Take the ML-estimated bulk modulus of Mg0.97Cd0.03Br2 to be 23 gigapascals.